ML-r²SCAN gives amorphous germanium-arsenic-sulfur (43 at.% Ge, 35 at.% As and 22 at.% S) (remark: a learned potential made the glass) a static dielectric constant of 20.
ML-r2SCAN+rVV10, quasi-harmonic to first order gives SnLa in P$\bar{6}$m2, hexagonal a mean linear thermal expansion at 300 K by r2SCAN of 11 10⁻⁶/K.
ML-r2SCAN with HSE06 band edges gives Ir on Ta's site in Ta2Pd3S8 in Pbam (remark: further charges may be stable) a transition level above valence band (0/-1) of 1.0 eV.
ML-r2SCAN+rVV10 predicts that a MnPt(110) [P4/mmm]/GaAs(110) [F$\bar{4}$3m] junction (remark: this method failed a lab check) has a work of separation of 2.0 J/m².
ML-RPBE gives the (110) surface of Hf2NiGa in F-43m an adsorption energy of CO by RPBE of -2.3 eV.
ML-r²SCAN predicts that the (21$\bar{1}$) Sc$_{15}$InTa$_{16}$O$_{64}$ surface in C2, monoclinic has an ionization energy of 7.1 eV.
ML-r²SCAN gives LuTa deposited on a-Al$_{2}$O$_{3}$, with 2 O/nm² at the interface (remark: a learned potential made the glass; this method failed a lab check) an effective work function of 3.4 eV.
ML-r²SCAN predicts that the (10$\bar{1}$0) Mg$_{2}$Zr$_{6}$Mn$_{2}$SiRu$_{4}$O$_{8}$ surface in R32, rhombohedral has a surface energy of 1.7 J/m2.